Surrogate-model predictions (not calculations).

compound	space group	functional	remark	result
SnPdSb2	P-31m, no. 162	ML-r2SCAN	-	ε″ (interband, 0.5 eV) 83
Ho3Al7Si12	P6_3/mmc, no. 194	ML-r2SCAN	-	ε″ (interband, 1 eV) 42.9
LaPtFe2Si	I4mm, no. 107	ML-r2SCAN	-	vm 2.44 km s⁻¹
HfNi4Ge	C2/m	ML-r2SCAN	-	L* value 76.7
ScAg/AlGaSb2 (001) contact	-	ML-r2SCAN with HSE06 band edges	this method failed a lab check	p-type Schottky barrier 0.59 eV
Er3Mg3CoIn2	P-62m	ML-r2SCAN	4f moments left out	d ln μ/d ln V of the magnetic moment μ 1.52
Y3Te4	Cmmm, no. 65	ML-r2SCAN+rVV10	-	DOS(EF) (with SOC) 0.285 per eV per atom
Hg2Ca5Zn	I4/mmm, no. 139	ML-r2SCAN	-	A^U 0.53